Estimated by a model fitted to DFT

{"compound": "Nb3Si2(111)/Hf(10-11)", "method": "estimated r2SCAN+rVV10", "ideal work of separation (W_sep) [J m⁻²]": 4.19}
{"compound": "NiSi(001)/RbErO2(10-14)", "method": "estimated r2SCAN+rVV10", "remark": "this method failed a lab check: work of separation", "ideal work of separation (W_sep) [J m⁻²]": 1.43}
{"compound": "InTe(100)/InNbO4(110)", "method": "estimated r2SCAN+rVV10", "remark": "this method failed a lab check: work of separation", "ideal work of separation (W_sep) [J m⁻²]": 0.75}
{"compound": "Sn(100)/Nb5Te4(110)", "method": "estimated r2SCAN+rVV10", "ideal work of separation (W_sep) [J m⁻²]": 0.69}
{"compound": "TiN(100)/SrCuAs(0001)", "method": "estimated r2SCAN+rVV10", "remark": "this method failed a lab check: work of separation", "ideal work of separation (W_sep) [J m⁻²]": 0.61}
{"compound": "Ca(001) on B-ended TaB2(0001) (aluminium diboride structure)", "method": "estimated r2SCAN+rVV10", "remark": "this method has passed no lab check, and failed one on pairs that react", "separation work [J m⁻²]": 2.93}
{"compound": "Y2BiO2(101)/Pt3Ge2(101)", "method": "estimated r2SCAN+rVV10", "ideal work of separation (W_sep) [J m⁻²]": 1.59}
{"compound": "TaB2(10-11)/TiGe2(001)", "method": "estimated r2SCAN+rVV10", "ideal work of separation (W_sep) [J m⁻²]": 2.77}
{"compound": "NbSe3(10-1)/Ta2O5(110)", "method": "estimated r2SCAN+rVV10", "remark": "this method failed a lab check: work of separation", "ideal work of separation (W_sep) [J m⁻²]": 0.38}
{"compound": "TaNi2(112)/Ti5Al2C3(0001)", "method": "estimated r2SCAN+rVV10", "ideal work of separation (W_sep) [J m⁻²]": 4.67}
{"compound": "I4/mmm In(001) on I4/m Ti4O5(100)", "method": "estimated r2SCAN+rVV10", "ideal work of separation (W_sep) [J m⁻²]": 1.46}
{"compound": "BaZnOS(110)/LaYO3(110)", "method": "estimated r2SCAN+rVV10", "ideal work of separation (W_sep) [J m⁻²]": 1.52}
{"compound": "ScB2(10-11)/Nd(0001)", "method": "estimated r2SCAN+rVV10", "ideal work of separation (W_sep) [J m⁻²]": 2.47}
{"compound": "Ag(111)/BeAl2O4(100) stack", "method": "estimated r2SCAN+rVV10", "remark": "this method failed a lab check: a work of adhesion's change between two substrates", "separation work [J m⁻²]": 1.14}
{"compound": "I4/mmm Sr4As2O(001) on Fm-3m SrS(100)", "method": "estimated r2SCAN+rVV10", "ideal work of separation (W_sep) [J m⁻²]": 0.45}
{"compound": "Ti4O5(100)/α-W(110)", "method": "estimated r2SCAN+rVV10", "ideal work of separation (W_sep) [J m⁻²]": 3.53}
{"compound": "IrSi(011)/Bi2O2Se(112)", "method": "estimated r2SCAN+rVV10", "remark": "this method failed a lab check: work of separation", "ideal work of separation (W_sep) [J m⁻²]": 2.04}
{"compound": "P63/mmc Nb4AlC3(0001) on P63/mcm Y5Ge3(0001)", "method": "estimated r2SCAN+rVV10", "ideal work of separation (W_sep) [J m⁻²]": 3.19}
{"compound": "Pm-3m ScRh3(100) on Pm-3m YbHg(110)", "method": "estimated r2SCAN+rVV10", "ideal work of separation (W_sep) [J m⁻²]": 3.32}
{"compound": "P2/c InTaO4(010) on Pmc21 AlInN2(010) [wurtzite (10-10)]", "method": "estimated r2SCAN+rVV10", "ideal work of separation (W_sep) [J m⁻²]": 2.44}
{"compound": "P6/mmm ZrB2(10-11) on I4/mmm Ca4Sb2O(001)", "method": "estimated r2SCAN+rVV10", "remark": "this method failed a lab check: work of separation", "ideal work of separation (W_sep) [J m⁻²]": 1.67}
{"compound": "Ag2O(100)/HgCdTe2(001) [zincblende (100)]", "method": "estimated r2SCAN+rVV10", "ideal work of separation (W_sep) [J m⁻²]": 1.14}
{"compound": "CuZn(110) on BaO-ended BaZrO3(001) (cubic perovskite structure)", "method": "estimated r2SCAN+rVV10", "remark": "this method failed a lab check: a work of adhesion's change between two substrates", "separation work [J m⁻²]": 0.81}
{"compound": "Ga(111)/AuSn4(001)", "method": "estimated r2SCAN+rVV10", "ideal work of separation (W_sep) [J m⁻²]": 1.2}
{"compound": "NdCd(110)/Li2Te(111)", "method": "estimated r2SCAN+rVV10", "remark": "this method failed a lab check: work of separation", "ideal work of separation (W_sep) [J m⁻²]": 0.78}
{"compound": "Ta(110)/CoSn2(100)", "method": "estimated r2SCAN+rVV10", "ideal work of separation (W_sep) [J m⁻²]": 2.79}
{"compound": "P6/mmm YbSi2(10-11) on I-42d CdSiAs2(110)", "method": "estimated r2SCAN+rVV10", "remark": "this method failed a lab check: work of separation", "ideal work of separation (W_sep) [J m⁻²]": 1.19}
{"compound": "Ir(111)/NbC(001) stack", "method": "estimated r2SCAN+rVV10", "remark": "this method has passed no lab check, and failed one on pairs that react", "separation work [J m⁻²]": 3.48}
{"compound": "ZnSnP2(100)/KMgH3(100)", "method": "estimated r2SCAN+rVV10", "ideal work of separation (W_sep) [J m⁻²]": 1}
{"compound": "Cu3Al(100)/Hf2S(0001)", "method": "estimated r2SCAN+rVV10", "ideal work of separation (W_sep) [J m⁻²]": 3.7}
{"compound": "P4/mcc TaTe4(100) on P4/mbm Nb3Si2(100)", "method": "estimated r2SCAN+rVV10", "ideal work of separation (W_sep) [J m⁻²]": 2.16}
{"compound": "Pd20Te7(11-20)/MgBr2(0001)", "method": "estimated r2SCAN+rVV10", "remark": "this method failed a lab check: work of separation", "ideal work of separation (W_sep) [J m⁻²]": 0.31}